Output of a DFT surrogate for real and hypothetical materials:

At the ML-r2SCAN+rVV10 level, MgNH2Cl (#51) (T = 300 K) shows a lattice thermal conductivity κ_pure of isotopically pure material of 6.4 W/m-K.

According to ML-r2SCAN meta-GGA, Rb2ThP2 (#164) (T = 300 K) has a lattice thermal conductivity κ_pure of isotopically pure material of 2.18 W/m-K.

At the ML-r2SCAN+rVV10 level, PrTeI (P4/nmm) (at 300 K) shows a lattice thermal conductivity κ_pure of isotopically pure material of 2.40 W/m-K.

At the ML-r2SCAN+U level, BiCa4AsO (#107) (T = 300 K) shows a lattice thermal conductivity κ_pure of isotopically pure material of 2.79 W/m-K.

According to ML-r2SCAN+rVV10, PdY2BaSe4 (#63) (temperature: 300) has an isotopically pure average lattice thermal conductivity at room temperature (r2SCAN, BTE) of 1.73 W/m-K.

According to ML-r2SCAN meta-GGA, Sn2Zn2NP3 (#5) (T = 300 K) has a lattice thermal conductivity κ_pure of isotopically pure material of 23.6 W/m-K.

At the ML-r2SCAN meta-GGA level, InCuGeS4 (#82) (T = 300 K) shows a lattice thermal conductivity κ_pure of isotopically pure material of 7.5 W/m-K.

According to ML-r2SCAN+U+rVV10, VKI3 (#194) (T = 300 K) has a lattice thermal conductivity κ_pure of isotopically pure material of 0.62 W/m-K.

According to ML-r2SCAN meta-GGA, NbScSi2O8 (#119) (T = 300 K) has a lattice thermal conductivity κ_pure of isotopically pure material of 16.0 W/m-K.

At the ML-r2SCAN+rVV10 level, AlLuTe3 (#162) (T = 300 K) shows a lattice thermal conductivity κ_pure of isotopically pure material of 3.21 W/m-K.

At the ML-r2SCAN+rVV10 level, Y3LaSe6 (#11) (T = 300 K) shows a lattice thermal conductivity κ_pure of isotopically pure material of 2.59 W/m-K.

According to ML-r2SCAN+rVV10, BeLi2GeS4 (#33) has an isotopically pure average lattice thermal conductivity at room temperature (r2SCAN, BTE) of 10.2 W/m-K.